Estimates, from a fitted model

# ML-estimated static permittivity; ML-estimated bulk modulus [GPa]
PrTlO3: 22.5 140
H3In: 11.2 16
Gd2CdSnO6: 15.1 150
Tl0.98Cs0.02I: 22.2 17
KSeF5: 6.1 14
Ba2P2Te3SeO15: 13.4 45
RbBaBiO3: 13.7 33
Mg3H14W3N2O16: 6.2 41
Nd2FeBrO4: 17.3 100
ZnCl: 7.5 18
Si2F2O3: 3.95 29
MgW2O7: 6.6 38
Y2Lu6TiO14: 16.8 150
KBaVCoO5: 11.0 61
Lu4Zr3O12 (P-1): 19.4 170
Ga2Se0.32Te2.68: 12.6 34